Machine-learning estimates, not calculations

Calculations on a nearest-neighbor F_{i}–S_{O} pair in ferroelectric orthorhombic hafnia with ML-predicted HSE (remark: shallow levels aren't counted) yield a (−2/−1) defect level above the top of the valence band of 5.91 eV.